# ML estimates (not calculations)

Calculations on monoclinic CoAu2(NH3)2(CN)4 (space group C2/c) with ML-r²SCAN+rVV10 yield an elastic constant (C12) of 17 GPa. With ML-r2SCAN, we obtain for Pd3Ni2O6 (space group I4/mmm) a lead of parallel spins over the best other order of -8 meV per magnetic atom. With ML-r2SCAN, we obtain for tetragonal Pd4Nb5Ge4 (space group I4/m) a resistivity times mean free path along best axis of 17.9 ×10⁻¹⁶ Ω m². Calculations on monoclinic Ni3ZnAc8O16 (space group C2/m) with ML-r²SCAN+U yield a Young's modulus of 155 GPa. Calculations on orthorhombic GaBiSeS2 (space group Cmc2_1) with ML-r²SCAN+rVV10 yield a transverse sound speed of 1.77 km/s. Calculations on TaIn2PdF11 (space group C2/m) with ML-r2SCAN yield a net magnetic moment of 0.000 μB/atom. Calculations on tetragonal ZrSiS(001) deposited on tetragonal ScVO4(110) with ML-r²SCAN+rVV10 yield a shortest distance across of 2.48 Å. With ML-DD-RSH-CAM, we obtain for a N_O center in monoclinic BaZn2As2O8 (space group P2_1/c) (remark: further charges may be stable) a transition level below conduction band (0/-1) of 2.96 eV.